Estimated by a model fitted to DFT

| compound | space group | case | functional | remark | result |
|---|---|---|---|---|---|
| α-Al2O3 | - | extra, interstitial O atom beside F in place of one O atom | estimated HSE06 | shallow levels aren't counted | transition level above valence band (-1/-3) 8.06 eV |
| monoclinic ZrO2 | - | Fe on Zr's site next to Hf on Zr's site | ML-predicted HSE06 | shallow levels aren't counted | E(-1/-2) − E_VBM 3.36 eV |
| 4H-SiC | P63mc | substitutional Mg on the C site adjacent to In on the C sublattice | ML-estimated HSE06 | shallow levels aren't counted | ε(+1/0) above the valence band maximum 1.14 eV |
| wurtzite GaN | - | interstitial Ga next to interstitial H | surrogate HSE06 | shallow levels aren't counted | thermodynamic charge transition level (+2/0) from the valence band 2.55 eV |
| wurtzite AlN | P63mc | Y occupying one Al site with one S atom in place of a host N atom as its nearest neighbour | ML-estimated HSE06 | shallow levels aren't counted | +1/0 ionization level above the VBM 5.04 eV |
| β-Ga2O3 | - | Ge on Ga's site next to interstitial Cl | estimated HSE06 | shallow levels aren't counted | ε(+2/+1) above the valence band maximum 2.33 eV |
| monoclinic HfO2 | - | complex of a hafnium vacancy and a Cu_i interstitial | surrogate HSE06 | shallow levels aren't counted | E(-1/-2) − E_VBM 1.9 eV |
| α-quartz SiO2 | - | complex of Mg in place of one Si atom and a V_Si vacancy | ML-estimated HSE06 | shallow levels aren't counted | ε(-1/-2) referenced to the valence band edge 3.7 eV |